These calculated values have been blurred a little, so none is exact

approximate HSE06 predicts that Mg on the Si site paired with substitutional O on the C sublattice in 4H-SiC (remark: at or just beyond a band edge in HSE06) has a transition level for +2/+1 relative to the VBM of -0.05 eV. approximate HSE06 predicts that the La_Hf-Li_i pair in monoclinic HfO2 has a +2/+1 ionization level above the VBM of 0.04 eV.